Estimates, from a fitted model

# ML-estimated E_g [eV]; ML-estimated total thermal conductivity [W/(m K)]; ML-estimated energy of formation [eV/atom]; ML-estimated bulk modulus B [GPa]; ML-estimated static dielectric constant
Cd₅CsF₅N₂: 2.90 1.7 -1.51 68 12.2
Li₂NiGe₃S₈: 2.20 1.8 -0.70 34.2 8.8
Sr₃LiSbO₆: 4.50 1.7 -2.69 96 14.8
C₂O₄Tl₄S₃ (C2/c, no. 15): 2.44 0.8 -0.83 22.4 20.6
Ca₂La₀.₃SbIn₀.₇O₆: 4.21 2.4 -2.66 152 16.4
KYZnTe3: 1.75 1.1 -1.23 23.1 12.6
Ta7Ni3O19: 3.50 4.5 -2.72 216 31.5
FP: 3.32 4.2 -1.43 10.7 5.5
NaEuGeS4: 1.85 1.5 -1.30 33.7 10.6
Ag₂HgSiSeS₃: 1.97 0.30 -0.40 52 12.7
Ge₀.₀₁Bi₉S₆O₇.₄₉: 1.28 1.3 -0.90 71 172
Pr0.8B0.2FeO3: 2.20 3.5 -2.71 163 21.8
As₂CdTiO₆: 3.04 2.0 -1.90 71 20.6
WS₁.₆Se₀.₄: 1.99 55 -0.86 57 11.4
Co0.1As0.9: 0.60 2.9 -0.10 75 25.0
MgGeP₂ (magnesium germanium phosphide): 2.08 21 -0.41 71 10.8